Estimates for ideal, clean interfaces

With ML-r2SCAN+rVV10, we obtain for Ba(110) deposited on TiAl-terminated Ti3AlC(111) (antiperovskite type) (remark: this method has passed no lab check, and failed one on pairs that react) a work of separation of 1.67 J/m². With ML-r2SCAN+rVV10, we obtain for hexagonal Li3P(10-10) deposited on rhombohedral Sb2Te2Se(0001) a work of separation of 0.38 J/m². With ML-r2SCAN+rVV10, we obtain for hexagonal NiSb(10-10) deposited on hexagonal AlB2(0001) a work of separation of 1.41 J/m². With ML-r2SCAN+rVV10, we obtain for Fm-3m Al(110) on P63/mmc Os(10-11) a work of separation of 4.64 J/m². Calculations on hexagonal Mg(0001) deposited on trigonal Co2AlSi2(11-20) with ML-r2SCAN+rVV10 yield a work of separation of 2.13 J/m². Calculations on perovskite CaSnO3(010) deposited on orthorhombic AlInN2(100) [wurtzite (11-20)] with ML-r2SCAN+rVV10 yield a work of separation of 3.25 J/m². With ML-r2SCAN+rVV10, we obtain for hexagonal SrPd5(0001) deposited on bcc Mo(100) a work of separation of 4.58 J/m². Calculations on cubic Fe3O4(100) deposited on tetragonal LaCuOS(102) with ML-r2SCAN+rVV10 (remark: this method failed a lab check: work of separation) yield a work of separation of 1.3 J/m². Calculations on P63/mmc Pr(0001) on P63/mmc Ta3AlC2(0001) with ML-r2SCAN+rVV10 yield a work of separation of 3.26 J/m². Calculations on fcc Ag(110) deposited on cubic CoCr2O4(111) with ML-r2SCAN+rVV10 (remark: this method failed a lab check: work of separation) yield a work of separation of 1.25 J/m². Calculations on tetragonal TaAs(103) deposited on cubic HfRu(111) with ML-r2SCAN+rVV10 yield a work of separation of 3.39 J/m². Calculations on Pnma IrSi(011) on Fm-3m SrCl2(111) with ML-r2SCAN+rVV10 (remark: this method failed a lab check: work of separation) yield a work of separation of 0.35 J/m². Calculations on AuCu3-type TmIn3(100) deposited on tetragonal Ta3B2(100) with ML-r2SCAN+rVV10 yield a work of separation of 3.41 J/m². With ML-r2SCAN+rVV10, we obtain for tetragonal YSi2(103) deposited on hexagonal Ti2AlC(0001) a work of separation of 3.62 J/m². Calculations on tetragonal HfH2(101) deposited on cubic BP(110) with ML-r2SCAN+rVV10 (remark: this method failed a lab check: work of separation) yield a work of separation of 2.23 J/m². Calculations on orthorhombic Cu2SnTe3(010) deposited on tetragonal PbTiO3(100) with ML-r2SCAN+rVV10 (remark: this method failed a lab check: work of separation) yield a work of separation of 0.37 J/m². Calculations on Pca21 HfO2(110) on P63mc CuI(11-20) with ML-r2SCAN+rVV10 yield a work of separation of 0.61 J/m². With ML-r2SCAN+rVV10, we obtain for rhombohedral Sb2Te2Se(0001) deposited on monoclinic ZrS3(001) a work of separation of 0.3 J/m². With ML-r2SCAN+rVV10, we obtain for Fm-3m LiBr(100) on P-43m Cu3VSe4(100) a work of separation of 0.61 J/m². With ML-r2SCAN+rVV10, we obtain for bcc V(110) deposited on tetragonal Cr5B3(001) a work of separation of 5.92 J/m². With ML-r2SCAN+rVV10, we obtain for cubic Fe4N(100) deposited on β-Mo2N(001) a work of separation of 4.15 J/m². With ML-r2SCAN+rVV10, we obtain for Pnnm FeSe2(010) on Fd-3m C(100) a work of separation of 1.82 J/m². Calculations on orthorhombic SrZnO2(100) deposited on trigonal AgScSe2(0001) with ML-r2SCAN+rVV10 yield a work of separation of 1.03 J/m². Calculations on tetragonal CdSnP2(100) deposited on marcasite-type OsSb2(010) with ML-r2SCAN+rVV10 yield a work of separation of 1.14 J/m².